# Estimates from a network trained on simulations for known or invented materials

ML-r²SCAN+rVV10 gives antifluorite Ir2P(100) on a D03-ordered Fe3Al(100) substrate (remark: this method failed a lab check) a work of separation of 6.0 J/m². ML-r²SCAN+rVV10 on a learned potential's paths predicts that V(Si) migration in FeSi8As7S8 (space group P1) (ion charge: 1, path: the easiest) has a migration barrier of 1.2 eV. ML-r2SCAN gives crystalline Zr3TiN4 on amorphous ZrO2 with 7 O/nm² between them (remark: a learned potential made the glass; this method failed a lab check) an effective work function of 4.4 eV. ML-r2SCAN predicts that the platinum–magnesium anti-site defect pair in MgPtGa4 (space group Cmcm) (charge: 0) has an energy to exchange two nearby atoms of 1.3 eV. ML-DD-RSH-CAM predicts that a Be substitutional on B in Mg8B5N10I (space group Imma) (remark: further charges may be stable) has a transition level above valence band (0/-1) of 2.0 eV. ML-r2SCAN gives anti-Ruddlesden-Popper Ba4Bi2O a predicted band gap of 0.8 eV. ML-r²SCAN with HSE06 band edges gives TaPt3 on diamond(001) (remark: this method failed a lab check) an electron barrier of 4.3 eV. ML-r²SCAN+rVV10 gives the (101) surface of RaHI (space group P4/nmm) a surface energy of 0.4 J/m². ML-r²SCAN+rVV10 with HSE06 band edges predicts that the rhombohedral Zr3O(0001)/orthorhombic MgB4(100) contact (remark: this method failed a lab check) has an electron barrier of 0.9 eV. ML-r²SCAN with HSE06 band edges gives a Mn substitutional on Zn in AgZnPO4 (space group P2_1/c) (remark: further charges may be stable) a transition level above valence band (+1/0) of 0.9 eV. ML-r2SCAN predicts that TiPt4Al3 (space group Pmma) has a formation energy of -1.0 eV per atom. ML-r2SCAN gives a dilute Rh solute in Ag (space group P63/mmc) a heat of solution from its element of 0.8 eV. ML-r²SCAN+rVV10 gives AsSe2 (space group Cmcm) a plasma frequency of 4.9 eV. ML-r²SCAN+D3 gives Si60Te10Se30 glass (at.%) (remark: a learned potential made the glass) a formation energy of -0.2 eV/atom. ML-r2SCAN gives aluminum dissolved at low concentration in W a heat of solution from its element of 0.0 eV. ML-r²SCAN+U predicts that YRuO6 (space group R-3c) has a shear modulus of 26 GPa. ML-PBEsol gives Mn4TiAl5 (space group P4/mmm) a phonon-limited resistivity at 300 K of 30 μΩ cm. ML-r²SCAN+rVV10 predicts that the (150) surface of Rb2TiSeS2 (space group Cmcm) (from the bulk band edges) has an ionization energy of 4.6 eV. ML-r2SCAN gives Hg4ZnSe5 (space group I-4m2) a bulk modulus of 52 GPa. ML-r2SCAN gives the amorphous SiO2/HfO2 interface modified by an oxide layer of 75 at.% Ca and 25 at.% Ra on a cation basis (remark: a learned potential made the glass; this method failed a lab check; the HfO2 is largely crystalline) a threshold shift of -0.99 V. ML-r²SCAN+rVV10 predicts that Sb3As3Se4S4 (space group P4/mmm) has a predicted band gap of 0.0 eV. ML-r2SCAN predicts that Rb2Pt2Ge (space group Immm) has a phonon-limited resistivity at 300 K of 32 μΩ cm. ML-r2SCAN predicts that Mn in contact with amorphous HfO2, with 4.5 O/nm² at the interface (remark: a learned potential made the glass) has a unrelaxed work of separation of 2.9 J/m². ML-r2SCAN predicts that Hf4MoGa3 (space group Pbcn) has a bulk modulus of 140 GPa. ML-r²SCAN+rVV10 with HSE06 band edges gives a cubic CaS(100)/cubic Mg2Si(111) junction a valence offset (film less substrate) of -2.6 eV. ML-r²SCAN+rVV10 gives the (110) surface of CsZn5GaS7 (space group Pmn2_1) a surface energy of 0.5 J/m². ML-r²SCAN with HSE06 band edges predicts that Ta2Co on a ZnO(0001) substrate (remark: this method failed a lab check) has an electron barrier of -0.8 eV. ML-r2SCAN gives InGa3O6 (space group P6_3/mcm) a hole mass of 3.2 m_e. ML-r²SCAN+rVV10 predicts that monolayer ZrS2 on WSi2(110) has a unrelaxed work of separation of 1.0 J/m². ML-r2SCAN gives Ba7Zn5Ga5Au18 (space group Fd-3m) a shear modulus of 19 GPa. ML-r²SCAN+rVV10 predicts that the Cu(111)/single-layer MoSe2 junction has a unrelaxed work of separation of 0.9 J/m². ML-HSE06, on the structure from r²SCAN predicts that Bi2O2(C2O4) (space group I-42m) has an electronic permittivity in HSE06 of 4.4.